MnPd2Zn3 (Pmmm)
functional: ML-DFT (r2SCAN)
incompressibility: 132 GPa